To the reader: each result here is what a machine-learned model estimates the named functional would give, not a calculation or measurement. Some random noise has been added.

Note on Cr substituting for B next to a Pd interstitial in cubic boron arsenide (F-43m): Eb for neutral defects (positive means attraction) with ML-HSE is 3.1 eV.
The ML-HSE value of the binding energy (positive if they attract) (between neutral defects) for a complex of a Br atom occupying an As lattice site and C at an interstitial site in gallium(III) arsenide is 0.6 eV.
For reference, the ML-HSE pairing energy (energy cost of separating the pair) for neutral pair from neutral constituents for the B<sub>i</sub>-W<sub>i</sub> complex in α-quartz germanium oxide (P3<sub>1</sub>21) is about 0.88 eV.
With exchange and correlation described by ML-HSE, the binding energy Eb (energy released on pairing) for neutral defects for B on Cd's site next to interstitial Ru in zinc-blende CdTe (F-43m) is about 2.4 eV.
The ML-HSE prediction for the binding energy (positive if they attract) (between neutral defects) of a lithium-for-tin substitution paired with a palladium-for-tin substitution in cassiterite (stannic oxide) is about 0.8 eV.
For a defect pair of a substitutional La impurity at the In site and a substitutional H impurity at the P site in zinc-blende InP, we find the ML-HSE Eb (neutral defects, energy cost of separating the pair) to be 1.2 eV.
The E_bind for neutral defects (energy released on pairing) that ML-HSE assigns to a pair made of a P-for-Ge substitution and Ag at an interstitial site in rutile germanium dioxide (P42/mnm, no. 136) is 1.2 eV.
The ML-HSE number for the binding energy (neutral pair from neutral constituents, energy released on pairing) of a complex of the chlorine interstitial and a chlorine atom occupying an oxygen lattice site in rutile stannic oxide (P42/mnm) is 1.8 eV.
At the ML-HSE level, the binding energy of the complex (neutral defects, energy released on pairing) for the Mn_i–O_i pair in diamond (C) is about 5.27 eV.
With exchange and correlation described by ML-HSE, the binding energy (positive if they attract) (between neutral defects) for the Li-Pd pair (Li<sub>Zn</sub>–Pd<sub>i</sub>) in zinc oxide (ZnO) is 2.9 eV.
ML-HSE defect-pair binding energy for the Sb_Mo substitutional defect adjacent to an extra zirconium atom on the monolayer in MoTe2 monolayer (remark: all defects neutral): 2.5 eV.
Within the ML-HSE approximation, the E_bind (neutral pair from neutral constituents, positive if bound) for W on Zn's site next to interstitial Ag in zinc-blende ZnS (F-43m) takes the value 0.61 eV.
